Properties predicted by machine learning for possibly hypothetical materials (not simulated directly):

We ran ML-r2SCAN with HSE06 band edges on the H-terminated diamond (100)/Sc3Si5 interface (remark: this method failed a lab check) and found that its electron barrier is 4.7 eV. When the α-Ga2O3 (0001)/ScIn3 interface is calculated with ML-r2SCAN with HSE06 band edges (remark: this method failed a lab check), the electron barrier is 0.2 eV. We ran ML-r2SCAN with HSE06 band edges on the SiGe (110)/Cu2As interface (remark: this method failed a lab check) and found that its electron barrier is 0.7 eV. When NiSi2 on SiGe(001) is calculated with ML-r2SCAN with HSE06 band edges (remark: this method failed a lab check), the electron barrier is 0.6 eV. We ran ML-r2SCAN with HSE06 band edges on the AlGaSb2 (001)/RuGa interface (remark: this method failed a lab check) and found that its electron barrier is 0.6 eV. We ran ML-r2SCAN with HSE06 band edges on the AlGaN2 (000-1)/Ti3Pt5 interface (remark: this method failed a lab check) and found that its electron barrier is 2.0 eV. We ran ML-r2SCAN with HSE06 band edges on the InAs (100)/LaPt2 interface (remark: this method failed a lab check) and found that its electron barrier is -0.6 eV. When AuCu3 on GaAs(001) is calculated with ML-r2SCAN with HSE06 band edges (remark: this method failed a lab check), the electron barrier is 0.7 eV.